# Approximate values from a learned model (not calculations)

Compound & Symmetry & Case & Theory & Electron work function [eV] \\
\hline
La8Ni6Ir3Rh & P-421m, #113 & (201) slab & ML-r²SCAN+rVV10 & 2.93 \\
AcPaC2 & R-3m & (0001) surface & ML-r2SCAN & 2.28 \\
Li3Pd3Ga8 & Immm & (100) surface & ML-r2SCAN & 4.20 \\
Ta4InV & P4/nbm & (100) surface & ML-r2SCAN & 3.96 \\
Sc2AuBe2 & P4/mbm & (301) surface & ML-r2SCAN & 3.54 \\
Ca6Ta7Ir14 & R-3, #148 & (0001) slab & ML-PBEsol & 2.92 \\
V3C7 & C2/m, #12 & (20-1) slab & ML-r2SCAN & 4.60 \\
La4CuGe8 & Pmm2, #25 & (113) slab & ML-LDA & 3.76 \\
ScIr2Ga & Fm-3m, #225 & (111) slab & ML-r2SCAN & 3.74 \\
La2SiTe & P-62m, #189 & (120) slab & ML-r2SCAN & 3.23 \\
Sr2NiPd2 & Immm, #71 & (013) slab & ML-r2SCAN & 2.76 \\
V5Mo & C2/m, #12 & (40-1) slab & ML-r2SCAN & 4.01 \\